Q: What does ML-HSE06 + spin-orbit coupling give for an InAs/AlAsP (P fraction 0.3125) heterostructure, (110) orientation, at the in-plane lattice constant of GaAs$_{0.625}$Sb$_{0.375}$ (remark: this method failed a lab check)?
A: The VBO (InAs relative to AlAs$_{0.6875}$P$_{0.3125}$) is 0.77 eV.

Task: estimate the ML-r2SCAN meta-GGA result for YCe2ZrN5 (Cm).
Answer: rigidity modulus 74 GPa

Q: What does ML-r2SCAN+rVV10 give for Cu$_{2}$CaSiTeSe$_{3}$ (Cm)?
A: The rigidity modulus is 16.9 GPa.

Q: What does ML-r2SCAN meta-GGA give for Zr$_{2}$RuPt$_{5}$ (Pbam)?
A: The ħω_p is 3.86 eV.

Q: What does ML-r2SCAN meta-GGA give for Nb3Os on GaN(10-10)?
A: The areal energy density of the interface is 1.34 J m⁻².

Task: estimate the ML-r2SCAN+rVV10 result for monolayer Bi2Se3 on Td-MoTe2.
Answer: unrelaxed W$_{sep}$ 0.26 J m⁻²

Task: estimate the ML-r2SCAN meta-GGA result for KBa2MgHf3SbO12 (P1).
Answer: E$_{f}$ -3.12 eV/atom

Task: estimate the ML-r2SCAN+rVV10 result for glassy Ti$_{0.82}$Pb$_{0.18}$O$_{1.82}$ (remark: a learned potential made the glass).
Answer: Young's modulus of elasticity 94 GPa

Q: What does ML-r2SCAN+rVV10 with HSE06 band edges give for hexagonal AuSn (10$\bar{1}$1) deposited on tetragonal BiOCl (001) (remark: this method failed a lab check)?
A: The Φ$_{Bn}$ is -0.23 eV.

Task: estimate the ML-r2SCAN meta-GGA result for MnV2B2Se2S5 (P-1) (at 300 K).
Answer: isotope-pure lattice thermal conductivity (LTC) 8.7 W m-1 K-1

Q: What does ML-r2SCAN+U, with HSE06's ε∞ give for ZnCoAl4O8 (F-43m)?
A: The static dielectric constant κ is 8.6.

Task: estimate the ML-r2SCAN meta-GGA result for a single Ba ↔ Gd site swap in CaFe2O4-type BaGd$_{2}$O$_{4}$ (charge: 0).
Answer: swap energy ΔE$_{swap}$ for two nearby atoms 1.94 eV